Estimates from a network trained on simulations for real and hypothetical materials (not calculations)

When Fe2RhSn (space group F-43m, cubic) is calculated with ML-r²SCAN, the elastic shear modulus is 49.1 GPa.
When TaPb2N2 (space group Pma2) is calculated with ML-r²SCAN, the elastic shear modulus is 24.5 GPa.
When Tb3FeInSe7 (space group P6_3, hexagonal) is calculated with ML-r²SCAN, the elastic shear modulus is 24.7 GPa.
We ran ML-r²SCAN on Ca2Fe2Ge2Sb3Ir (space group I-4m2, tetragonal) and found that its elastic shear modulus is 25.9 GPa.
We ran ML-r²SCAN on Ho8AlSn7Ge8 (space group P4/mmm, tetragonal) and found that its elastic shear modulus is 38.4 GPa.
We ran ML-r2SCAN+U on K2Mn(PO4)2 (space group P-3, trigonal) and found that its elastic shear modulus is 33.4 GPa.
We ran ML-r²SCAN on Sm4Ru7Ga6 (space group Im-3m, cubic) and found that its elastic shear modulus is 56 GPa.
When LuTi4Nb8B7Rh20 (space group P-62m, hexagonal) is calculated with ML-r²SCAN, the elastic shear modulus is 107 GPa.
We ran ML-r2SCAN+rVV10 on BaRhSb (space group C2/m, monoclinic) and found that its elastic shear modulus is 20.4 GPa.
We ran ML-r2SCAN+rVV10 on Ag2Mg2O3 (space group R-3m, rhombohedral) and found that its elastic shear modulus is 53 GPa.
We ran ML-r²SCAN on La2MgSn2 (space group R32, rhombohedral) and found that its elastic shear modulus is 31.9 GPa.
We ran ML-r2SCAN+rVV10 on Pa3Ni4Zn2 (space group C2/m) and found that its elastic shear modulus is 42.3 GPa.